Surrogate-model predictions

At the surrogate DFT-HSE06 level, Si on B's site next to interstitial Cr in h-BN (space group P63/mmc) (remark: shallow levels aren't counted) shows a transition level ε(3+/2+) measured from the VBM of 0.71 eV.

At the ML-DFT-HSE06 level, the (N(As)–Ti(Ga)) defect complex in zinc-blende gallium(III) arsenide (remark: shallow levels aren't counted) shows a transition level ε(0/1-) measured from the VBM of 1.32 eV.

At the ML-DFT-HSE06 level, the (La(Ti)–N(O)) defect complex in rutile titania (remark: shallow levels aren't counted) shows a transition level ε(4+/3+) measured from the VBM of 1.61 eV.

At the surrogate DFT-HSE06 level, the (Sn(Zr)–Cu(i)) defect complex in m-zirconium oxide (remark: shallow levels aren't counted) shows a transition level ε(2+/1+) measured from the VBM of 2.37 eV.

According to ML-predicted DFT-HSE06, the (W(Hf)–V(Hf)) defect complex in hafnium dioxide (HfO2) (space group Pca21) (remark: shallow levels aren't counted) has a transition level ε(2+/1+) measured from the VBM of 0.96 eV.

According to estimated DFT-HSE06, As on Si's site next to interstitial Fe in diamond cubic Si (space group Fd-3m) (remark: shallow levels aren't counted) has a transition level ε(1+/0) measured from the VBM of 1.05 eV.

At the ML-estimated DFT-HSE06 level, the (S(O)–Ti(Al)) defect complex in α-aluminium oxide (remark: shallow levels aren't counted) shows a transition level ε(1+/0) measured from the VBM of 4.16 eV.

According to estimated DFT-HSE06, the (Na(Si)–Ti(Si)) defect complex in β-trisilicon tetranitride (remark: shallow levels aren't counted) has a transition level ε(1-/2-) measured from the VBM of 2.22 eV.

At the ML-estimated DFT-HSE06 level, a pair made of a Sn dopant on an In site and an interstitial vanadium atom in bixbyite indium sesquioxide (space group Ia-3) (remark: shallow levels aren't counted) shows a transition level ε(3+/2+) measured from the VBM of 1.99 eV.

According to ML-predicted DFT-HSE06, P on O's site next to Zn on Ga's site in InGaZnO4 (space group P2/m) (an ordered alloy) (remark: shallow levels aren't counted) has a transition level ε(4+/2+) measured from the VBM of 1.69 eV.

According to estimated DFT-HSE06, the (N(O)–Si(La)) defect complex in hexagonal lanthanum(III) oxide (remark: shallow levels aren't counted) has a transition level ε(3+/0) measured from the VBM of 2.16 eV.

According to estimated DFT-HSE06, Ga on O's site next to interstitial Ga in β-Ga2O3 (space group C2/m) (remark: shallow levels aren't counted) has a transition level ε(6+/2+) measured from the VBM of 1.8 eV.

At the ML-estimated DFT-HSE06 level, the (Re(Sr)–Sn(Sr)) defect complex in antiferrodistortive strontium titanium oxide (remark: shallow levels aren't counted) shows a transition level ε(1+/0) measured from the VBM of 3.01 eV.